Estimates for ideal, clean interfaces

formula & theory & remark & separation work [J/m2] \\
\hline
Fm-3m VN(100) on Immm Nb3B4(001) & estimated r²SCAN+rVV10 & - & 3.09 \\
α-W(100)/Y2C(10-14) junction & estimated r²SCAN+rVV10 & - & 3.31 \\
Ni3Ge(111)/SnS(100) junction & estimated r²SCAN+rVV10 & this method failed a lab check: work of separation & 1.28 \\
I4/mcm KInTe2(110) on Immm CsS(011) & estimated r²SCAN+rVV10 & - & 0.25 \\
Fd-3m LaRu2(111) on P21/c MoO2(10-1) & estimated r²SCAN+rVV10 & - & 2.46 \\
IrO2(101)/SrNb2O6(101) junction & estimated r²SCAN+rVV10 & this method failed a lab check: work of separation & 1.45 \\
LaOCl(001)/cubic CuI(110) junction & estimated r²SCAN+rVV10 & - & 0.25 \\
TaB(001)/Sc2Si2O7(110) junction & estimated r²SCAN+rVV10 & this method failed a lab check: work of separation & 1.54 \\
I4/m Ti4O5(001) on Pm-3m FeRh(100) & estimated r²SCAN+rVV10 & - & 3.46 \\
I4/mmm In(101) on Fddd BaAu2P4(001) & estimated r²SCAN+rVV10 & this method failed a lab check: work of separation & 1.16 \\
FeAl3Si2(001)/Cr(100) junction & estimated r²SCAN+rVV10 & - & 3.68 \\
Fm-3m Th(100) on P-6m2 WC(11-20) & estimated r²SCAN+rVV10 & - & 3.79 \\
Th2N2Te(103)/ZnTe(110) junction & estimated r²SCAN+rVV10 & - & 0.67 \\
SrCaGe(100)/Ba5Nb4O15(0001) junction & estimated r²SCAN+rVV10 & - & 1.15 \\
Si(111)/Ca2ZnN2(110) junction & estimated r²SCAN+rVV10 & - & 2.44 \\
TmIn3(110)/Ti(0001) junction & estimated r²SCAN+rVV10 & - & 2.92 \\